Values estimated by a neural network (not calculations):

FeCuPt2O6 [Cmmm]
functional: ML-r2SCAN+U
ΔE to next CB (same spin): 0.12 eV

Na4Sc3CrO8 [R-3m]
functional: ML-r2SCAN+U
ΔE to next CB (same spin): 0.05 eV

Mn3In3TiSbO12 [P1]
functional: ML-r2SCAN+U
ΔE to next CB (same spin): 1.45 eV

KCoScBr6 [C2]
functional: ML-r2SCAN+U+rVV10
ΔE to next CB (same spin): 0.34 eV

Ca3PuTe2Cl6 [C2/m]
functional: ML-r2SCAN+rVV10
ΔE to next CB (same spin): 0.05 eV

ZrCaMnNbO6 [I-4m2]
functional: ML-r2SCAN+U
ΔE to next CB (same spin): 0.15 eV

Y3Mn6Fe3Te2C16O9 [P1]
functional: ML-r2SCAN+U
ΔE to next CB (same spin): 0.16 eV

K2MgMnH6 [P-3m1]
functional: ML-DFT-r2SCAN
ΔE to next CB (same spin): 0.64 eV

Rb2Cr2PdSe6 [C2/m]
functional: ML-r2SCAN+rVV10
ΔE to next CB (same spin): 0.11 eV

V2(GeO4)(Ge2O7) [P3]
functional: ML-r2SCAN+U
ΔE to next CB (same spin): 0.02 eV

SrFeV(P2O7)2 [P1]
functional: ML-r2SCAN+U
ΔE to next CB (same spin): 0.04 eV

Li4Cu2AsPO12 [P21]
functional: ML-r2SCAN+U
ΔE to next CB (same spin): 0.01 eV